Q: What does ML-r2SCAN+rVV10 give for BaLa2S2P (P-3m1)?
A: The G is 40 GPa.

Q: What does ML-r2SCAN meta-GGA give for Ba7Sr7LaSnPt16 (P-6m2)?
A: The electron-phonon resistivity at 300 K is 38 uOhm cm.